Surrogate-model predictions

* tetragonal CuGaS2(101) with a trigonal SrMg2N2(0001) overlayer: estimated r2SCAN+rVV10 separation work 1.14 J/m^2
* C2/m Ni3Sn4(001) on Pbca PdS2(001): estimated r2SCAN+rVV10 (remark: this method failed a lab check: work of separation) separation work 0.91 J/m^2
* rhombohedral RbNdO2(10-14) with a cubic CoGa(110) overlayer: estimated r2SCAN+rVV10 (remark: this method failed a lab check: work of separation) separation work 0.82 J/m^2
* cubic GaAs(110) with an orthorhombic MoP2(111) overlayer: estimated r2SCAN+rVV10 (remark: this method failed a lab check: work of separation) separation work 1.09 J/m^2
* C2/c Cu6Sn5(110) on P63/mmc Zr(10-11): estimated r2SCAN+rVV10 separation work 3.13 J/m^2
* Ba(110)/LaAlO3(10−14) interface: estimated r2SCAN+rVV10 (remark: this method failed a lab check: a work of adhesion's change between two substrates) ideal work of separation (W_sep) 0.98 J/m^2
* monoclinic SrAl4O7(100) with a cubic YIr2(111) overlayer: estimated r2SCAN+rVV10 (remark: this method failed a lab check: work of separation) separation work 1.76 J/m^2
* Pnma PdGe(101) on Cmcm NbB(111): estimated r2SCAN+rVV10 separation work 3.26 J/m^2